Approximate values from a learned model for known or invented materials

## Zn2MoO5 (C2), O on Mo's site, in the growth that favours it most
ML-r²SCAN with HSE06 band edges results
remark: further charges may be stable
energy of defect formation with the Fermi level at the gap centre: 6.19 eV

## BaSi2O5 (#62), P_Si center, growth conditions giving the lowest defect formation energy
ML-r²SCAN with HSE06 band edges results
remark: further charges may be stable
energy of defect formation with the Fermi level at the gap centre: 0.33 eV

## La5C3N (#194), Vac_C center, growth conditions giving the lowest defect formation energy
ML-r²SCAN with HSE06 band edges results
remark: further charges may be stable
energy of defect formation with the Fermi level at the gap centre: -0.49 eV

## Ca2Mg2GeSi (#99), In_Mg center, growth conditions giving the lowest defect formation energy
ML-r²SCAN with HSE06 band edges results
remark: further charges may be stable
energy of defect formation with the Fermi level at the gap centre: 0.55 eV